At the ML-r2SCAN+rVV10 level, Al<sub>3</sub>FeTe<sub>6</sub> (P2<sub>1</sub>) shows a predicted least direct gap of 0.60 eV.
At the ML-r²SCAN level, AlSi<sub>2</sub>S (P-3m1) shows a predicted least direct gap of 1.66 eV.